These calculated values have been blurred a little, so none is exact.

Approximate DFT-r2SCAN | Sb_i diffusion in orthorhombic yttrium fluoride (Pnma, orthorhombic, q=-1) (remark: The r2SCAN search in 64 sites also met a path whose top is at only about 0.5 eV; The lowest form's or the saddle's largest moves, in the smaller cell and then in HSE06, add up to over 0.8 Å, so HSE06's value is less sure) | upper bound to the energy barrier for migration in three dimensions | about 1.43 eV
Using approximate DFT-r2SCAN, we find that the max. ETS over solute jumps for diffusion of the Zr_Al-Va_Al complex in cubic aluminum (Fm-3m, fcc) is 1.5 eV.
The predicted transition level ε(-/2-) measured from the VBM for the fluorine-fluorine pair (F_i–F_i) in fluorite calcium fluoride, using approximate DFT-r2SCAN, is about 1.01 eV.
Note that the approximate PBE0 transition level ε(0/-) measured from the VBM for the lanthanum-yttrium pair (LaCa–YCa) in fluorite calcium fluoride (remark: the host may rearrange around La_Ca–Y_Ca(0); the host may rearrange around La_Ca–Y_Ca(-1)) is 9.4 eV.
For Al_Ge or Al_Si at the Ge/Si0.25Ge0.75(001) heterointerface (1.59×10¹⁴/cm²) (remark: the alloy is an ordered stand-in), the approximate DFT-HSE06 energy of segregation to the interface from within Si0.25Ge0.75 is about -0.07 eV.
For the metastable transition level ε(-/2-) measured down from the CBM of the magnesium-scandium pair (MgTi–ScTi) in tetragonal strontium titanate (I4/mcm) (remark: sensitive to the host's soft mode; the perfect host can distort, which the reference lacks; Mg_Ti–Sc_Ti(-1) has rearranged away from the named sites; the host may rearrange around Mg_Ti–Sc_Ti(-1)), approximate DFT-HSE06 yields about 2.57 eV.
Our approximate DFT-HSE06 estimate of the max. ETS over solute jumps for diffusion of the Be_In-Va_In complex in cubic indium phosphide (F-43m, zinc-blende, q=-4) (remark: The guest and the vacancy have formal charges of one sign, so they may repel, and be kept together only by the definition) is 2.8 eV.
If you need the average segregation energy per defect for a Σ11(113) grain boundary in Cu with Si for its tight atom, approximate r²SCAN (Ansatz, relaxing) gives about 0.4 eV.
Within the approximate DFT-HSE06 approximation, the barrier to long-range migration in three dimensions for N_i diffusion in cubic cuprous oxide (Pn-3m, cuprite, q=-1) (remark: At the lowest form the closed shell isn't the lowest electronic state; In HSE06 the form with 2 unpaired electrons is 0.26 eV lower, and its own barrier is 1.32 eV) takes the value about 0.83 eV.
The predicted pair binding energy for neutral defects (positive if bound) for the nitrogen-tantalum pair (NO–TaHf) in o-hafnium oxide (Pca21), using approximate DFT-HSE06, is about 3.52 eV.
Here the transition level ε(0/-) measured from the VBM for Mg on Zn's site next to Zn on Ga's site in InGaZnO4 (P2/m, an ordered alloy) is given by approximate PBE0 as about 1.54 eV.
If you need the valence band offset (Cu2CdSnTe4 relative to ZrO2) for Cu2CdSnTe4(101) on a cubic ZrO2(111) substrate, approximate r²SCAN+rVV10 with HSE06 band edges gives 4.05 eV.
With the approximate DFT-HSE06 functional, the pair binding energy for (Bi_Si-P_Si)[+] formed from Bi_Si[0] + P_Si[+] (positive if bound) for the bismuth-phosphorus pair (BiSi–PSi) in silicon-I works out to about -0.13 eV.
Method: approximate DFT-HSE06; property: pair binding energy for Fermi energy at the conduction band edge (positive if bound); structure: the carbon-titanium pair (CO–TiHf) in monoclinic HZO (Pc, ordered alloy structure) (remark: some electrons of C_O–Ti_Hf(-3) may be the host's own); value: about -0.8 eV.
